Task: estimate the ML-r²SCAN result for amorphous SiO2/HfO2 with an oxide layer of 75% Ti and 25% Sr (remark: a learned potential made the glass; this method failed a lab check; the HfO2 is largely crystalline).
Answer: threshold voltage shift -0.395 V

Q: What does ML-r²SCAN give for amorphous W<sub>55</sub>Nb<sub>11</sub>B<sub>34</sub> (remark: a learned potential made the glass; the modulus is about 15% above a fully relaxed glass's)?
A: The Young modulus is 286 GPa.

Task: estimate the ML-HSE result for C<sub>16</sub>H<sub>39</sub>LiO<sub>6</sub>Ge<sub>3</sub> (space group R3).
Answer: predicted E<sub>g</sub> 6.01 eV

Q: What does ML-r2SCAN+rVV10 give for the (010) surface of Mn2(SeO3)(TeO3) (space group Pm)?
A: The valence band maximum below the vacuum level is 5.26 eV.

Q: What does ML-r²SCAN give for Ca<sub>2</sub>Pd<sub>5</sub>Si<sub>3</sub> (space group P4/mmm)?
A: The ΔH<sub>f</sub> is -0.79 eV atom⁻¹.

Task: estimate the ML-r2SCAN+rVV10 with HSE06 band edges result for tetragonal LaOCl(001)/orthorhombic Ag<sub>3</sub>PS<sub>4</sub>(010).
Answer: E<sub>v</sub>(LaOCl) - E<sub>v</sub>(Ag<sub>3</sub>PS<sub>4</sub>) -1.85 eV

Q: What does ML-r²SCAN give for Ac<sub>2</sub>C<sub>2</sub>N<sub>4</sub>ClF (space group P2<sub>1</sub>)?
A: The predicted E<sub>g</sub> is 4.27 eV.

Task: estimate the ML-r²SCAN result for Lu<sub>2</sub>AuPt (210) (space group Fm-3m).
Answer: surface formation energy 1.33 J m⁻²

Q: What does ML-HSE06 + SOC give for the interface of In<sub>x</sub>Ga<sub>1−x</sub>As (x = 0.125) with In<sub>0.25</sub>Al<sub>0.75</sub>As<sub>0.875</sub>P<sub>0.125</sub> grown on GaAs(110) (remark: this method failed a lab check)?
A: The E<sub>v</sub>(In<sub>0.125</sub>Ga<sub>0.875</sub>As) - E<sub>v</sub>(In<sub>0.25</sub>Al<sub>0.75</sub>As<sub>0.875</sub>P<sub>0.125</sub>) is 0.43 eV.

Q: What does ML-DD-RSH-CAM give for N on Se's site in HgGa4As4Se (space group R3m) (remark: further charges may be stable)?
A: The (0/1-) acceptor level above the valence band is 0.03 eV.

Q: What does ML-HSE give for NaBr·2H<sub>2</sub>O (space group P2<sub>1</sub>/c)?
A: The predicted E<sub>g</sub> is 5.78 eV.

Q: What does ML-r2SCAN+rVV10 give for La<sub>3</sub>Nd<sub>2</sub>I<sub>5</sub>O<sub>20</sub> (space group Iba2) (remark: without LO-TO splitting)?
A: The highest Γ-point phonon frequency is 805 1/cm.